Machine-learning estimates, not calculations

Within ML-HSE06 hybrid DFT, the Ga self-interstitial neighboring Ge at the Ga position in beta-Ga2O3 [C2/m] is found to have a pair binding energy for Ge_Ga⁺ + Ga_i⁺ + 2 e⁻ ⇌ (Ge_Ga–Ga_i)⁰ (energy released on pairing) of 0.22 eV. Sr at the Zr position neighboring Li at the Zr position in monoclinic ZrO2 [P2_1/c] was studied in estimated HSE06 hybrid DFT, where its pair binding energy for Li_Zr⁻ + Sr_Zr⁰ ⇌ (Li_Zr–Sr_Zr)⁻ (energy released on pairing) equals 1.68 eV. An interstitial Li atom neighboring Nb at the Sc position in C-type Sc2O3 was studied in surrogate HSE06 hybrid DFT, where its pair binding energy for Nb_Sc⁻ + Li_i⁺ ⇌ (Nb_Sc–Li_i)⁰ (energy released on pairing) equals 0.65 eV. Within estimated HSE06 hybrid DFT, substitutional Zn neighboring substitutional B in alpha-Ge is found to have a pair binding energy for B_Ge⁻ + Zn_Ge²⁻ ⇌ (B_Ge–Zn_Ge)³⁻ (energy released on pairing) of -0.6 eV.